In place of calculations or measurements, all entries below give a machine-learned model's estimate of what the named method would yield. Some random noise has been added.

The table lists the ML-estimated r2SCAN work of adhesion (energy per area to part the interface into relaxed surfaces, leaving the impurity where the energy is lower) for the Bi(0001)/B-ended W2B(001) (CuAl2 structure) junction incorporating B at a coverage of 0.43 ML (remark: not checked against measurements) as 0.42 J/m2.
ML-estimated r2SCAN interface segregation energy for a substitutional Ge atom at the plane of contact between Mo3Ga and Si(110) (remark: an idealized interface): -0.17 eV.
Evaluating the neutral-state binding energy for the first-neighbour pair formed by Cr on the Sn sublattice and one Ru atom in place of a host Sn atom in SnO (P4/nmm) with ML-estimated HSE06 gives about 1.26 eV.
Evaluating the association energy (energy released on pairing, with all species neutral) for Mg at a site normally held by Si adjacent to a single B interstitial in SiGe, ordered as zinc blende (the real alloy is random) with ML-estimated HSE06 gives 1.8 eV.
ML-estimated HSE06 predicts the pairwise binding energy for In0.5Ga0.5As, with In and Ga in alternate (001) planes (the real alloy is mostly random) with the B_In substitutional defect sitting right next to the Nb-on-Ga substitution (remark: all defects neutral) to be 0.5 eV.
ML-estimated HSE06 | As occupying one O site and Sb at a site normally held by Sr in adjacent positions in the tetragonal SrTiO3 lattice | pair binding strength (energy by which the neutral pair lies below its separate neutral constituents) | about 2.6 eV
Density functional theory with ML-estimated HSE06 puts the binding energy (energy released when two neutral defects form a neutral pair) for the nearest-neighbour configuration of a single Sn atom replacing W and a single Ti interstitial in bulk 2H-WSe2 at 2.0 eV.
